Formula & Symmetry & Case & Theory & Remark & Result \\
\hline
β-(AlxGa1−x)2O3 (x = 0.75)/β-AlGaO3 interface, strained to β-Al1.5In0.25Ga0.25O3 (−201) & - & - & an ML model of a dielectric-dependent hybrid + SOC & this method failed a lab check & hole barrier from the first layer into the second -0.19 eV \\
Au2SBr2 & P-1, triclinic & - & ML-r²SCAN+rVV10 & - & electron effective mass 0.48 electron masses \\
Ca2OSe & Cm & at 300 K & ML-r2SCAN & - & isotopically pure lattice thermal conductivity 3.9 W/(m K) \\
Ga6Hg5Te3Se17 & I-4m2, tetragonal & single Hg ↔ Te site swap, charge: 0 & ML-r2SCAN & - & energy to exchange two nearby atoms 0.86 eV \\